Machine-learning estimates (not first-principles results)

| Compound | Space group | Functional | Plasma frequency ω_p [eV] |
|---|---|---|---|
| Ba4Bi6As4P | P31m | ML-r²SCAN+rVV10 | 2.7 |
| BaCa2Fe2Sc14 | P4/mcc | ML-r2SCAN | 1.5 |